Predictions of a model fitted to DFT for materials that may not exist (not simulated directly):

We ran ML-DFT-r2SCAN on La2Cu5Ir2Pd20 (P-42m) and found that its bulk modulus of elasticity is 163 GPa.
When trigonal Au1 Ca1 Ru1 Sr1 (P-3m1) is calculated with ML-DFT-r2SCAN, the bulk modulus of elasticity is 40 GPa.
We ran ML-DFT-r2SCAN on tetragonal Ag1 C1 Co1 Sc2 (P4/mmm) and found that its bulk modulus of elasticity is 123 GPa.
When orthorhombic Cu1 Ga1 Mg1 O4 (Imma) is calculated with ML-r²SCAN+U, the bulk modulus of elasticity is 174 GPa.
When monoclinic At2 Ba3 S4 (C2/c) is calculated with ML-r²SCAN+rVV10, the bulk modulus of elasticity is 30 GPa.
When monoclinic Ga3 Hf2 Mn1 (Cm) is calculated with ML-DFT-r2SCAN, the bulk modulus of elasticity is 117 GPa.
We ran ML-DFT-r2SCAN on hexagonal C16 In6 Nb13 Zr15 (P63/mmc) and found that its bulk modulus of elasticity is 171 GPa.
When orthorhombic Cu1 O1 S1 Y1 (Pmmn) is calculated with ML-DFT-r2SCAN, the bulk modulus of elasticity is 93 GPa.
When cubic Al12 La4 Pt1 (Im-3m) is calculated with ML-DFT-r2SCAN, the bulk modulus of elasticity is 79 GPa.
We ran ML-DFT-r2SCAN on tetragonal Ag2 Fe2 La1 (I4/mmm) and found that its bulk modulus of elasticity is 80 GPa.
When Mg5Cu4Ca4 (I4/m) is calculated with ML-DFT-r2SCAN, the bulk modulus of elasticity is 41 GPa.
When BaCuScTe3 (Cmcm) is calculated with ML-r²SCAN+rVV10, the bulk modulus of elasticity is 45 GPa.
We ran ML-DFT-r2SCAN on orthorhombic B2 Re1 Ru4 (Cmmm) and found that its bulk modulus of elasticity is 324 GPa.
When hexagonal Mn2 O9 Sr3 Zr1 (P63/mmc) is calculated with ML-r²SCAN+U, the bulk modulus of elasticity is 161 GPa.
We ran ML-DFT-r2SCAN on rhombohedral I6 K2 Mo1 O18 (R-3) and found that its bulk modulus of elasticity is 28 GPa.
When monoclinic Ga1 Ir5 Se5 (C2/m) is calculated with ML-r²SCAN+rVV10, the bulk modulus of elasticity is 122 GPa.